# Neural-network predictions for known or invented materials

GaBa2SiN in P21/m, at 300 K by ML-r2SCAN+rVV10 -> median heat-carrier MFP 35.0 nm
Cu2Mg2Ca3As4 in P-3m1 by ML-r2SCAN shifted to the HSE06 gap -> lowest photon energy with direct absorption coefficient α_dir ≥ 1 μm⁻¹ 1.73 eV
KAsF6 in Ia-3 by ML-r2SCAN with spin–orbit coupling -> r2SCAN-calculated gap including spin-orbit effects 6.56 eV
Ni3GeS5 in P2221 by ML-r2SCAN -> Poisson coefficient 0.278
Ir3RuSc2 in P4mm by ML-r2SCAN -> characteristic Debye temperature Θ 361 K
Cu2BeSiS4 in P63/m by ML-r2SCAN -> zero-point vibrational energy (ZPVE) 52.4 meV/atom
Nb4ZrO12 in I4/mmm by ML-r2SCAN shifted to the HSE06 gap -> index of refraction at 589 nm for light polarized perpendicular to the c-axis 2.30
Pb3Li4O8 in Pccn, at 300 K by ML-r2SCAN -> heat-capacity-weighted mean anharmonic linewidth relative to frequency (%) 5.48
SrCd2MoO6 in Pca21 by ML-r2SCAN -> band gap pressure coefficient -8 meV/GPa
Ca10Co4Si2Ge6Ru5Rh3 in Ibam by ML-r2SCAN -> reflectivity at the bottom of the spectral dip 41.6 %
AuBGa4 in C2/m by ML-r2SCAN -> resistivity scaling figure of merit ρλ for the best axis 11.0 ×10⁻¹⁶ Ω m²
Y6ZnGe2Se14 in P3 by ML-r2SCAN -> electron mass m* in the basal (ab) plane 0.96 mₑ
ZrPtCu2O5 in Pnma by ML-r2SCAN shifted to the HSE06 gap -> α_dir(589 nm) 0.1 per μm
UScRbSe5 in Cmcm by ML-r2SCAN+rVV10 -> maximum local spin magnetic moment μ_spin within a sphere 2.00 Bohr magnetons
MgCuSi5Ru5Rh4 in P63/mmc by ML-r2SCAN -> resistivity–mean free path product along the worst axis 29.7 ×10⁻¹⁶ Ω m²
ordered Cd0.5Mg0.5S in P-4m2, at 300 K by ML-r2SCAN -> heat-capacity-weighted mean anharmonic linewidth relative to frequency (%) 1.05